La₂RuCoSi₂ in P4̄m2 was studied in ML-r²SCAN, where its spin polarisation of current equals 7 %.

Within ML-r2SCAN+rVV10, the YGe(001) [Cmcm]/Li₂Se(111) [Fm3̄m] interface is found to have an interface dipole of 1.0 eV.

Within ML-r2SCAN+rVV10 shifted to the HSE06 gap, BaIn₂Se₄ in Cccm is found to have a refractive index at 589 nm (along c) of 2.6.

Within ML-r2SCAN+rVV10, SrSn(H₂PO₂)₆ in R3̄ is found to have a vibrational free energy (100 K) of 151 meV/atom.

Within ML-r²SCAN, CaGeIr in P4/nmm is found to have a transverse sound speed of 2.5 km/s.

Within ML-r²SCAN, Zr3GeP4 in Cmmm is found to have an interband ε2 (1.25 eV) of 17.

Within ML-r2SCAN+U, Ta₄V₂Fe₃O₁₈ in P2/m is found to have a distance to the next valence band of its spin of 0.01 eV.

ordered Zr₄Zn₀.₇₅Cd₀.₂₅S₈ in Pm was studied in ML-r²SCAN, where its cohesive energy equals 5.3 eV/atom.